Machine-learning estimates, not calculations

With ML-predicted r²SCAN+rVV10, we obtain for a P$\bar{6}$m2 MoP(10$\bar{1}$0)/I4/mmm Sr$_4$As$_2$O(001) junction (remark: this method failed a lab check: work of separation) a work of separation of 1 J/m2.
With ML-predicted r²SCAN+rVV10, we obtain for I4/mcm Cr5B3(001) on I4/mmm ZrH2(101) a work of separation of 3.8 J/m2.